Machine-learning estimates, not calculations

P63/mmc Os(10-10) on P63/mmc Mg(0001) | ML-predicted r2SCAN+rVV10 | W<sub>sep</sub> 3.55 J/m2
cubic HoTe(100)/tetragonal La<sub>2</sub>O<sub>2</sub>Te(103) stack | ML-predicted r2SCAN+rVV10 (remark: this method failed a lab check: work of separation) | W<sub>sep</sub> 0.97 J/m2
orthorhombic Ir<sub>2</sub>Si(100)/fluorite CaF<sub>2</sub>(111) stack | ML-predicted r2SCAN+rVV10 (remark: this method failed a lab check: work of separation) | W<sub>sep</sub> 0.43 J/m2
Td-WTe<sub>2</sub>(001)/trigonal SrZn<sub>2</sub>P<sub>2</sub>(0001) stack | ML-predicted r2SCAN+rVV10 (remark: this method failed a lab check: work of separation) | W<sub>sep</sub> 0.39 J/m2